CuPd(110) on MgF2(110) (rutile structure); ML-r2SCAN+rVV10 (remark: this method failed a lab check); Young–Dupré contact angle 134 °
Rh(001) bonded to Zr-terminated ZrB2(0001) (aluminium diboride type); ML-r2SCAN+rVV10 (remark: this method failed a lab check); Young–Dupré contact angle 15 °
Ta(110) bonded to V-terminated SrVO3(001) (cubic perovskite type); ML-r2SCAN+rVV10 (remark: this method failed a lab check); Young–Dupré contact angle 64 °
Al(001) on MgSiN2(010) (β-NaFeO2 structure); ML-r2SCAN+rVV10 (remark: this method failed a lab check); Young–Dupré contact angle 53 °
Ni(001) bonded to Si-terminated RuSi(111) (caesium chloride type); ML-r2SCAN+rVV10 (remark: this method failed a lab check); Young–Dupré contact angle 70 °
NiAl(110) bonded to ZrSiO4(100) (zircon type); ML-r2SCAN+rVV10 (remark: this method failed a lab check); Young–Dupré contact angle 124 °
Zr(0001) bonded to W2C(111) (ζ-Fe2N type); ML-r2SCAN+rVV10 (remark: this method failed a lab check); Young–Dupré contact angle 0 °
Mo(110) bonded to IrO2(110) (rutile type); ML-r2SCAN+rVV10 (remark: this method failed a lab check); Young–Dupré contact angle 75 °
Na(110) bonded to Ga2O3(11−20) (corundum structure); ML-r2SCAN+rVV10 (remark: this method failed a lab check); Young–Dupré contact angle 0 °
Rh(001) bonded to TaC(110) (rock salt type); ML-r2SCAN+rVV10 (remark: this method failed a lab check); Young–Dupré contact angle 47 °
TiN(001) bonded to TiSi(001) (FeB type); ML-r2SCAN+rVV10 (remark: this method failed a lab check); Young–Dupré contact angle 90 °
Nb(110) bonded to Ga2O3(11−20) (corundum structure); ML-r2SCAN+rVV10 (remark: this method failed a lab check); Young–Dupré contact angle 76 °
La(111) bonded to TiAl-terminated Ti3AlC(001) (antiperovskite type); ML-r2SCAN+rVV10 (remark: this method failed a lab check); Young–Dupré contact angle 1 °
Sn(100) bonded to O-terminated PtCoO2(01−11) (delafossite type); ML-r2SCAN+rVV10 (remark: this method failed a lab check); Young–Dupré contact angle 0 °
Cu(111) bonded to Al-terminated Ti2AlC(0001) (211 MAX type); ML-r2SCAN+rVV10 (remark: this method failed a lab check); Young–Dupré contact angle 41 °
Co(0001) bonded to HfGeO4(112) (scheelite type); ML-r2SCAN+rVV10 (remark: this method failed a lab check); Young–Dupré contact angle 104 °
AgMg(110) bonded to MgWO4(010) (wolframite type); ML-r2SCAN+rVV10 (remark: this method failed a lab check); Young–Dupré contact angle 106 °
TiN(001) bonded to RuB2(210) (ruthenium diboride type); ML-r2SCAN+rVV10 (remark: this method failed a lab check); Young–Dupré contact angle 81 °
Ga(010) bonded to NbC(110) (rock salt type); ML-r2SCAN+rVV10 (remark: this method failed a lab check); Young–Dupré contact angle 0 °
Re(0001) on VSi-ended V3Si(001) (A15 structure); ML-r2SCAN+rVV10 (remark: this method failed a lab check); Young–Dupré contact angle 56 °
Cu3Au(111) on HfO2(111) (baddeleyite structure); ML-r2SCAN+rVV10 (remark: this method failed a lab check); Young–Dupré contact angle 117 °
Ga(010) on ZrO2-ended BaZrO3(001) (cubic perovskite structure); ML-r2SCAN+rVV10 (remark: this method failed a lab check); Young–Dupré contact angle 106 °
Au(111) bonded to YTaO4(010) (M′-fergusonite type); ML-r2SCAN+rVV10 (remark: this method failed a lab check); Young–Dupré contact angle 125 °
CuAu(101) on B-ended NbB2(0001) (aluminium diboride structure); ML-r2SCAN+rVV10 (remark: this method failed a lab check); Young–Dupré contact angle 18 °